These notes report only estimates from a machine-learned model of what the named methods would give, not calculations or measurements. Some random noise has been added.

In the ML-estimated r2SCAN description of B at a site normally held by Ge at the plane of contact between TiGe2 and Ge(111) (remark: an idealized interface), the interfacial dopant segregation energy is -0.1 eV.
Result for an extra Co atom between lattice sites at the Ge(110) face beneath a layer of Ti2Pd (relaxed from COD 1522585) (remark: an idealized interface), ML-estimated r2SCAN level, segregation energy (energy change on moving the dopant from inside the semiconductor to its most stable interface site): -2.82 eV.
Next is the Mg_Si substitutional defect placed at the Yb-on-Si(001) interface (remark: an idealized interface), where ML-estimated r2SCAN puts the segregation energy (dopant energy at the best interface site minus that inside the semiconductor) at about -2.8 eV.
For a system consisting of a single N interstitial placed at the Nb3Pt-on-Si(001) interface (remark: an idealized interface), the ML-estimated r2SCAN interface segregation energy (referenced to the dopant inside the semiconductor, negative if the best interface site attracts it) is about -1.87 eV.
For Be occupying one Si site at the boundary between Si(110) and a film of WGe2 (MoSi2 type) (remark: an idealized interface), ML-estimated r2SCAN gives the segregation energy per dopant atom as -1.39 eV.
With ML-estimated r2SCAN, the dopant segregation energy for a substitutional Zn atom at the interface that Si(001) forms with BaSi6 (relaxed from COD 8103027) (remark: an idealized interface) is about -1.6 eV.
For the best-site segregation energy (interface minus semiconductor interior) for an interface between YC2 and Si(110) containing an interstitial Al atom (remark: an idealized interface), the ML-estimated r2SCAN value is about -3.1 eV.
For an extra Cr atom between lattice sites at the Pt2Sn3/Si(001) interface (remark: an idealized interface), we find the ML-estimated r2SCAN bulk-to-interface segregation energy to be -0.8 eV.
Evaluating the segregation energy (energy change on moving the dopant from inside the semiconductor to its most stable interface site) for a single Sc interstitial placed at the ZrSi (FeB type)-on-Si(110) interface (remark: an idealized interface) with ML-estimated r2SCAN gives -1.61 eV.
For interstitial Pd at the boundary between Si(001) and a film of Cr3Ga (remark: an idealized interface), we find the ML-estimated r2SCAN segregation energy (best interface site versus semiconductor bulk, negative values favour pile-up) to be -2.10 eV.
With ML-estimated r2SCAN, the segregation energy (energy change on moving the dopant from inside the semiconductor to its most stable interface site) for the HfH2/Si(001) interface with the F_i defect (remark: an idealized interface) is -1.6 eV.
The entry for the RhSi (FeSi type)/SiGe(001) interface with the Mo interstitial (remark: an idealized interface) records the ML-estimated r2SCAN best-site segregation energy as -2.0 eV.
Note that the ML-estimated r2SCAN interfacial dopant segregation energy for an interstitial Ni atom located at the Si(111)/Mo8P5 (relaxed from COD 1527600) boundary (remark: an idealized interface) is -0.97 eV.
The predicted dopant segregation energy (positive if the dopant prefers the semiconductor interior to every interface site) for the TiPt3/Si(110) interface with a single Ru interstitial (remark: an idealized interface), using ML-estimated r2SCAN, is about -2.1 eV.
Next is interstitial Ni at the ScNiSi/Si(001) interface (remark: an idealized interface), where ML-estimated r2SCAN puts the dopant segregation energy (positive if the dopant prefers the semiconductor interior to every interface site) at -1.23 eV.
Applied to the N interstitial at the boundary between SiGe(001) and a film of Ni2Si (remark: an idealized interface), ML-estimated r2SCAN gives the interfacial segregation energy as -1.9 eV.
